cubic cadmium pyroantimonate (Cd2Sb2O7) (space group No. 227) by ML-r²SCAN → elastic constant (C12) 118 GPa
monoclinic Nb3V3GaSi (space group No. 12) by ML-r²SCAN → elastic constant (C12) 136 GPa
Mg3AlP3 (space group Pnma) by ML-r²SCAN → elastic constant (C12) 38 GPa
cubic Ba2SrSeO6 (space group No. 225) by ML-r²SCAN → elastic constant (C12) 66 GPa
rhombohedral La4Zn3Ga (space group No. 166) by ML-r²SCAN → elastic constant (C12) 34 GPa
monoclinic Sr3PdCu (space group No. 11) by ML-r²SCAN → elastic constant (C12) 19 GPa
orthorhombic TiNbMgSn (space group No. 47) by ML-r²SCAN → elastic constant (C12) 94 GPa
Sr8GaSn7Pd8 (space group Cmm2) by ML-r²SCAN → elastic constant (C12) 39 GPa
tetragonal CrMn2Ir (space group No. 123) by ML-r²SCAN → elastic constant (C12) 97 GPa
orthorhombic Ba6Zn9Ni3Sn6Pd4 (space group No. 65) by ML-r²SCAN → elastic constant (C12) 37 GPa
orthorhombic BaSrGe3 (space group No. 63) by ML-r²SCAN → elastic constant (C12) 28 GPa
monoclinic RaRu2O6 (space group No. 14) by ML-r²SCAN → elastic constant (C12) 77 GPa